Crystal  Functional  Remark  Young's modulus E [GPa]
amorphous HfSrZrOxNy (Hf:Sr:Zr = 42:35:23, O:N = 82:18)  ML-r2SCAN+rVV10  a learned potential made the glass  99
amorphous Se41Te59  ML-r2SCAN+rVV10  a learned potential made the glass  17